{"formula": "Y15In3CoNi2Ir13", "sg": "Pm", "xc": "ML-r2SCAN", "magnetisation [T]": 0.009}
{"formula": "Y11In6Pt4 (001) surface", "sg": "I4/mmm", "xc": "ML-r2SCAN", "tensile surface stress averaged over directions [N/m]": 0.66}